Machine-learning estimates, not calculations

At the ML-predicted r2SCAN+rVV10 level, Ibam V6Si5(011) on Pnma IrGe(101) shows a work of separation W_sep of 3.64 J/m2.
According to ML-predicted r2SCAN+rVV10, Nb₆C₅(111̄) grown on ZrB₂(112̄0) has a work of separation W_sep of 3.85 J/m2.
At the ML-predicted r2SCAN+rVV10 level, Co(0001) on IrO2(101) (rutile structure) (remark: this method has passed no lab check, and failed one on pairs that react) shows a work of separation W_sep of 3.27 J/m2.
According to ML-predicted r2SCAN+rVV10, P63mc CdS(10-10) on P4/nmm PrOCl(001) has a work of separation W_sep of 0.36 J/m2.